{"compound": "monoclinic Nd₃TaN₄", "space_group": "C2/c", "method": "ML-DFT-HSE06", "remark": "4f levels left out", "predicted band gap Eg [eV]": 0.00}
{"compound": "melt-quenched amorphous tin indium zinc tantalum oxide (In/(Sn+In+Zn+Ta) = 0.24, Zn/(Sn+In+Zn+Ta) = 0.24, Ta/(Sn+In+Zn+Ta) = 0.17)", "method": "ML-DFT-r2SCAN", "remark": "a learned potential made the glass", "static dielectric constant": 16.2}
{"compound": "tetragonal YFe₄Si₂", "space_group": "P4₂/mnm", "system": "Fe and Si on each other's sites, charge: 0", "method": "ML-DFT-r2SCAN", "site-exchange energy for two neighboring atoms [eV]": 1.47}
{"compound": "rhombohedral SeZnS₂(112̄0)", "space_group": "R3m", "method": "ML-DFT-r2SCAN", "E_vac − E_VBM [eV]": 5.53}
{"compound": "monoclinic GeMoP₈Ru₆", "space_group": "C2/m", "method": "ML-r2SCAN, quasi-harmonic to first order", "αV/3 at 300 K (r2SCAN) [10⁻⁶/K]": 6.6}
{"compound": "Sc3Ti2N5", "space_group": "I4/mmm", "system": "(103) surface", "method": "ML-DFT-r2SCAN", "electron work function [eV]": 2.47}
{"compound": "SrLaCrTiO6", "space_group": "P21", "method": "ML-r2SCAN+U", "remark": "without LO-TO splitting", "highest Γ-point phonon frequency [cm⁻¹]": 790}
{"compound": "trigonal Pd₃Se₂(112̄1)", "space_group": "P321", "method": "ML-r2SCAN+rVV10", "surface energy [J/m²]": 0.88}
{"compound": "Ru (0001) on top of BaF₂ (110) (fluorite structure)", "method": "ML-r2SCAN+rVV10 with HSE06 band edges", "electron injection barrier [eV]": 3.65}
{"compound": "Ge0.9375Sn0.0625/Si0.5Ge0.5 on Si0.8125Ge0.1875(110)", "method": "ML-HSE06 + spin-orbit coupling", "remark": "this method failed a lab check", "barrier height for electrons going from Ge₀.₉₃₇₅Sn₀.₀₆₂₅ to Si₀.₅Ge₀.₅ [eV]": 0.08}
{"compound": "amorphous Sb39Al7Se28Te26", "method": "ML-r2SCAN+rVV10", "remark": "a learned potential made the glass", "E-modulus [GPa]": 21.8}
{"compound": "hexagonal perovskite Ba₃MgSb₂O₉", "system": "Ga_Mg", "method": "ML-DD-RSH-CAM", "remark": "further charges may be stable", "(0/-) level relative to the valence band maximum [eV]": 5.72}
{"compound": "monoclinic CaHg₃W₈O₂₄", "space_group": "C2/m", "method": "ML-r2SCAN+U", "shear modulus μ [GPa]": 51}
{"compound": "monoclinic ZnMg₂O₃(010)", "space_group": "C2/m", "system": "from the bulk band edges", "method": "ML-DFT-HSE06", "E_vac − E_VBM [eV]": 6.23}
{"compound": "tetragonal Sr₂Ni₄AsP₃", "space_group": "P4̄m2", "method": "ML-DFT-r2SCAN", "free-carrier plasma frequency [eV]": 4.09}
{"compound": "tetragonal SrCa₃Zn₂O₆", "space_group": "P4̄m2", "method": "ML-DFT-r2SCAN", "hole effective mass mh* [m₀]": 1.87}
{"compound": "rhombohedral RbBO₂", "space_group": "R3̄c", "method": "ML-DFT-r2SCAN", "shear modulus μ [GPa]": 11.1}
{"compound": "Mg₂Si (111) [Fm3̄m] contacted by LaSb (100) [Fm3̄m]", "method": "ML-r2SCAN+rVV10 with HSE06 band edges", "remark": "this method failed a lab check", "electron injection barrier [eV]": 0.34}
{"compound": "C18H12N6O4Fe", "space_group": "P-1", "method": "ML-r2SCAN and r2SCAN+rVV10", "electronic dielectric constant": 3.39}
{"compound": "orthorhombic Ba₉Ca₃Ag₄PdAu₃(010)", "space_group": "Amm2", "method": "ML-RPBE", "hydrogen adsorption energy calculated with the RPBE functional [eV]": -0.44}
{"compound": "lapieite (CuNiSbS₃)", "system": "Fe_Ni", "method": "ML-r2SCAN with HSE06 band edges", "remark": "further charges may be stable", "(+/0) level relative to the valence band maximum [eV]": 0.69}
{"compound": "tetragonal BaMgAsF", "space_group": "P4/nmm", "system": "K_Ba", "method": "ML-r2SCAN with HSE06 band edges", "remark": "further charges may be stable", "(0/-) level relative to the valence band maximum [eV]": 0.07}
{"compound": "cubic CsMgPO₄·6H₂O", "method": "ML-r2SCAN+U", "bulk modulus B0 [GPa]": 38.7}
{"compound": "La2Ni4In3", "space_group": "Cmce", "system": "(100) surface", "method": "ML-RPBE", "CH₃ adsorption energy (RPBE) [eV]": 0.64}